Output of a DFT surrogate for real and hypothetical materials (not simulated directly).

Q: What does ML-r2SCAN+D3 give for a-Si9Sb23S68 (at.%) (remark: a learned potential made the glass)?
A: The formation energy is -0.28 eV/atom.

Task: estimate the ML-r2SCAN with hybrid band edges result for amorphous GeSiO4 on 4H-SiC (remark: a learned potential made the glass; this method failed a lab check).
Answer: electron barrier 1.32 eV